Estimated by a model fitted to DFT

zinc-blende AlAs (space group F-43m), Mg on Al's site next to interstitial C by surrogate HSE06 (remark: shallow levels aren't counted) -> (+/0) charge transition level above the VBM 0.7 eV
wurtzite ZnO, F atom occupying an O lattice site adjacent to a La atom occupying a Zn lattice site by ML-estimated HSE06 (remark: shallow levels aren't counted) -> (2+/0) charge transition level above the VBM 2.5 eV